{"compound": "Ag9Si2O8(NO3)", "space_group": "P1", "method": "ML-r2SCAN", "B/G ratio": 5.31}
{"compound": "Ag4Al15Ca4CuSr2", "space_group": "I-4m2, No. 119", "method": "ML-r2SCAN", "B/G ratio": 1.59}
{"compound": "Mn2N8NiSr8", "space_group": "C2/m, No. 12", "method": "ML-r2SCAN", "B/G ratio": 1.87}
{"compound": "rubidium molybdenyl iodate", "space_group": "Pna2_1, No. 33", "method": "ML-r2SCAN", "B/G ratio": 1.69}
{"compound": "LiCuP2N4", "space_group": "Pc", "method": "ML-r2SCAN", "B/G ratio": 1.64}
{"compound": "Ta4MgPd5", "space_group": "P4/mmm", "method": "ML-r2SCAN", "B/G ratio": 2.36}
{"compound": "O6TiW2", "space_group": "P2_1/c, No. 14", "method": "ML-r2SCAN+U", "B/G ratio": 2.15}
{"compound": "B2Mn5VW2", "space_group": "Pm, No. 6", "method": "ML-r2SCAN", "B/G ratio": 1.43}
{"compound": "Ba3Ni6Sn4Y", "space_group": "P-1, No. 2", "method": "ML-r2SCAN", "B/G ratio": 2.57}
{"compound": "C2Er3LaSTe", "space_group": "Pmm2, No. 25", "method": "ML-r2SCAN", "B/G ratio": 1.58}
{"compound": "B2CuO16S4", "space_group": "P-1, No. 2", "method": "ML-r2SCAN", "B/G ratio": 1.55}
{"compound": "K3LiMo2O8", "space_group": "P-31c", "method": "ML-r2SCAN", "B/G ratio": 1.99}
{"compound": "AlSTi2", "space_group": "R-3m, No. 166", "method": "ML-r2SCAN", "B/G ratio": 2.09}
{"compound": "Cl8F8Fe2PdSc2Sr", "space_group": "P1, No. 1", "method": "ML-r2SCAN", "B/G ratio": 2.26}
{"compound": "Ca3Hf8ScPd3PtO24", "space_group": "P21/c", "method": "ML-r2SCAN", "B/G ratio": 2.47}
{"compound": "Ta2Zn3Ge2", "space_group": "P1", "method": "ML-r2SCAN", "B/G ratio": 2.00}
{"compound": "AgGaTi4", "space_group": "Cmmm, No. 65", "method": "ML-r2SCAN", "B/G ratio": 2.94}
{"compound": "Al4Au3Sr2Zn", "space_group": "P-4m2, No. 115", "method": "ML-r2SCAN", "B/G ratio": 2.52}
{"compound": "Ce3NS", "space_group": "Cmcm, No. 63", "method": "ML-r2SCAN", "B/G ratio": 1.62}
{"compound": "Al2Ca3O9W", "space_group": "P-3m1, No. 164", "method": "ML-r2SCAN", "B/G ratio": 1.62}
{"compound": "CrInMnS4", "space_group": "Imma, No. 74", "method": "ML-r2SCAN", "B/G ratio": 2.50}
{"compound": "Mg3SrTe4", "space_group": "P3m1, No. 156", "method": "ML-r2SCAN+rVV10", "B/G ratio": 2.76}
{"compound": "LiSrSn", "space_group": "P-6m2", "method": "ML-r2SCAN", "B/G ratio": 1.31}
{"compound": "Ca3CoO5PtS", "space_group": "Cm, No. 8", "method": "ML-r2SCAN", "B/G ratio": 2.30}
{"compound": "WMo2Ni3Pd3", "space_group": "Pmmm", "method": "ML-r2SCAN", "B/G ratio": 2.47}
{"compound": "Au5Ba18Mg3Rh3Zn4", "space_group": "P6_3mc, No. 186", "method": "ML-r2SCAN", "B/G ratio": 2.27}
{"compound": "PtRhTa6", "space_group": "Pm-3, No. 200", "method": "ML-r2SCAN", "B/G ratio": 2.08}
{"compound": "Nb2Mo3", "space_group": "Imma", "method": "ML-r2SCAN", "B/G ratio": 2.49}
{"compound": "Cs4Ir3K6O12Rb2", "space_group": "P-62c, No. 190", "method": "ML-r2SCAN", "B/G ratio": 2.41}
{"compound": "Al3O2Sc9", "space_group": "P-3m1, No. 164", "method": "ML-r2SCAN", "B/G ratio": 1.53}
{"compound": "IrSb8Sc2", "space_group": "P4/mmm, No. 123", "method": "ML-r2SCAN", "B/G ratio": 3.16}
{"compound": "Ag2AlInTe4", "space_group": "I-4, No. 82", "method": "ML-r2SCAN+rVV10", "B/G ratio": 3.19}